Estimates, from a fitted model

Columns: ML-estimated formation enthalpy [eV/atom]; ML-estimated volume per atom [Å³]; ML-estimated Young's modulus [GPa]; ML-estimated bulk modulus B [GPa]; ML-estimated shear modulus [GPa]
tin fluoride Sn2F is -1.09, 23, 40.7, 40.3, 15.8
Sr(CdN)2 is -0.28, 16.2, 140, 98, 57
C20Cr8S19 is 0.02, 19.0, 33.5, 21.1, 13.1
CsAg3Pd2 is -0.08, 21, 68, 68, 24.5
As10Mn6Zn9 is -0.33, 19.1, 83, 57, 32.1
manganese dihydride is -0.12, 7.6, 112, 73, 45.2
BaNd2Si2O8 is -3.56, 13.8, 138, 105, 54
EuBr2 is -2.38, 32, 32.5, 28.8, 12.5